However they are worded, all statements below give machine-learned estimates of the named method's results, not calculations or measurements. Some random noise has been added.

Property: pair binding energy (neutral charge states, negative if unbound); system: the Au-on-Si substitution and one C atom in place of a host N atom in adjacent positions in the Si3N4 lattice; estimated HSE06 value: 1.8 eV.
We report the estimated HSE06 binding energy for one C atom adsorbed on the sheet trapped at a single Mo vacancy in monolayer MoTe2 (remark: all defects neutral) as 0.6 eV.
The estimated HSE06 prediction for the neutral-state binding energy of the first-neighbour pair formed by Zn at an interstitial site and vanadium substituting for Y in bixbyite Y2O3 is 1.6 eV.
In this work, the pairing energy (isolated neutral defects minus neutral pair, positive if bound) for an interstitial Mo atom as a nearest neighbour of substitutional Cl on the S site in bulk 2H-MoS2 at the estimated HSE06 level is about 0.37 eV.
The estimated HSE06 value of the association energy (energy released on pairing, with all species neutral) for a single B interstitial and an extra N atom between lattice sites side by side in TiO2 (I41/amd) is 3.1 eV.
Applied to the nearest-neighbour pair of Co substituting for Hf and Be substituting for Hf in hafnon, HfSiO4, estimated HSE06 gives the binding energy (drop in energy from two distant neutral defects to one neutral pair) as 0.8 eV.
Method: estimated HSE06; property: pair binding energy; structure: a complex of the Nb_Ga substitutional defect and As substituting for P at nearest-neighbour separation in zinc-blende GaP (remark: all defects neutral); value: 0.6 eV.
The entry for one Cu atom in place of a host Zn atom immediately neighbouring the Ru interstitial in ZnS records the estimated HSE06 binding energy (neutral pair relative to its separate neutral parts, positive if bound) as 3.35 eV.
Note that the estimated HSE06 neutral-state binding energy for the Sc_i defect immediately neighbouring a single Ca atom replacing Ti in TiO2 (P42/mnm) is 4.5 eV.
